Surrogate-model predictions

Compound	Symmetry	Method	Average electron effective mass [mₑ]
C8H7CoNO5	P-1, #2	ML-r2SCAN+rVV10	6.2
YHfO2N	I212121	ML-r2SCAN	0.79